# Machine-learning estimates

ML-r2SCAN run on La4RhAu2 [C2/m, no. 12] finished: C11 = 59 GPa
ML-r2SCAN run on ReFeAs [Pnma, no. 62] finished: C11 = 314 GPa
ML-r2SCAN run on SrV2Fe5As2 [P4/mbm, no. 127] finished: C11 = 130 GPa
ML-r2SCAN+rVV10 run on Mg2CdGeTe2S2 [C2, no. 5] finished: C11 = 66 GPa
ML-r2SCAN run on BaGaIn2Ge [Imm2, no. 44] finished: C11 = 65 GPa
ML-r2SCAN run on Sr3Ca2Mn3VF24 [P21/c] finished: C11 = 78 GPa
ML-r2SCAN+rVV10 run on C16H12Cl2CdN4O2 [P-1, no. 2] finished: C11 = 26 GPa
ML-r2SCAN+U run on RbNiH9C2O10 [P-1, no. 2] finished: C11 = 55 GPa
ML-r2SCAN run on La15Ga3Cu2 [P63/m, no. 176] finished: C11 = 53 GPa
ML-r2SCAN+rVV10 run on Sr6Sb2PN [P21/c] finished: C11 = 72 GPa
ML-r2SCAN run on MnAs3 [Im-3, no. 204] finished: C11 = 122 GPa
ML-r2SCAN run on Ag8GaAl4 [Amm2, no. 38] finished: C11 = 150 GPa